ML estimates for real and hypothetical materials (not calculations):

[ML-DFT-PBEsol] rhombohedral MgNb2VN4 (space group R-3m): shear modulus = 168 GPa
[ML-r2SCAN+rVV10] Bi (space group R-3m), dilute Li solute: heat of solution from its element = 0.2 eV
[ML-DFT-r2SCAN] Ca2Zr3C4 (space group R-3m), (0001) surface: surface energy = 0.5 J/m2
[ML-HSE06 + SOC] Ge0.875Sn0.125/Si0.40625Ge0.59375 on Si0.75Ge0.25(001) (remark: this method failed a lab check): electron barrier from the first layer into the second = 0.0 eV
[ML-DFT-r2SCAN] triclinic CsGeB3O7 (space group P1), neutral boron vacancy (V_{B}), boron-rich environment: formation energy = 9.1 eV
[ML-DFT-r2SCAN] Rh3P (space group I-4): mean linear thermal expansion at 300 K = 9 ppm/K
[ML-r2SCAN+rVV10 with HSE06 band edges] W(110) on Li2SiO3(100) (lithium metasilicate structure): electron barrier = 2.6 eV
[ML-r2SCAN with hybrid band edges] a-Be0.7Mg0.3O/GaAs (remark: a learned potential made the glass; this method failed a lab check): electron barrier = 2.7 eV